Throughout this document, values are a machine-learned model's estimates of what the named functional would produce, not calculations or measurements. Some random noise has been added.

We report the estimated HSE06 total cluster binding energy for a vacancy decorated with three S and one C on adjacent substitutional sites in Ge (remark: all defects neutral) as about 6.63 eV.
Note on a complex of C substituting for Si and one Pd atom in place of a host Si atom at nearest-neighbour separation in SiGe (F-43m): binding energy (energy released when two neutral defects form a neutral pair) with estimated HSE06 is 0.7 eV.
Result for W at an interstitial site and substitutional Zr on the Ge site in adjacent positions in the SiGe lattice, estimated HSE06 level, binding energy (neutral pair relative to its separate neutral parts, positive if bound): 1.22 eV.
Entry for an interstitial Co atom next to the Ni_Si substitutional defect in silicon: estimated HSE06 neutral-state binding energy = 2.2 eV.
Next is vanadium at an interstitial site bound to a vacancy whose nearest neighbours include four B in germanium, where estimated HSE06 puts the attachment energy (one extra neutral interstitial joining a neutral cluster, positive if bound) at 4.04 eV.
The short answer is that the estimated HSE06 interstitial binding energy (relative to the existing neutral cluster and a distant neutral interstitial, positive if bound) for a single Ru interstitial added to the In4V cluster in silicon is about 1.1 eV.
Within estimated HSE06, the interstitial detachment energy (cost of moving the added interstitial far from the cluster, all species neutral) for an extra Zr atom between lattice sites attached to a monovacancy with two Bi substituted in its first shell in germanium comes to about 1.9 eV.
For one Cr atom in an interstitial position with Cu occupying one Ge site as its nearest neighbour in germanium, we find the estimated HSE06 neutral complex binding energy to be 1.9 eV.
If estimated HSE06 is used for the Pd_Ge substitutional defect and one Ca atom in place of a host Si atom side by side in SiGe, ordered as zinc blende (the real alloy is random), the resulting association energy (energy released on pairing, with all species neutral) is about 1.9 eV.
The short answer is that the estimated HSE06 neutral-interstitial binding energy for a monovacancy with four Ga substituted in its first shell in Ge after capturing an interstitial Nb atom is 2.5 eV.
Turning to Ge containing a single Zr interstitial attached to a cluster of three Bi substituted next to a vacancy (remark: all defects neutral), the estimated HSE06 interstitial-to-cluster binding energy amounts to about 1.2 eV.
Estimated HSE06 puts the sequential binding energy (energy with which the preformed neutral cluster holds one further neutral interstitial) for Mo at an interstitial site bound to the Be2V cluster in Ge at about 2.6 eV.
For the pairing energy (isolated neutral defects minus neutral pair, positive if bound) for Ge on a host lattice site adjacent to one Bi atom in place of a host Si atom in Si, the estimated HSE06 value is 0.6 eV.
Our estimated HSE06 estimate of the pair stabilization energy (energy saved by combining two neutral defects into a neutral complex) for Br on a host lattice site in the first coordination shell of the Cu-on-Si substitution in silicon is 2.3 eV.
Here the defect-defect binding energy for interstitial C and the Bi-on-Ge substitution in adjacent positions in the Ge lattice (remark: all defects neutral) is given by estimated HSE06 as 0.6 eV.
Result for a single PIn2V defect in germanium, estimated HSE06 level, total binding energy (neutral cluster relative to all its separate neutral parts, positive if bound): 3.2 eV.
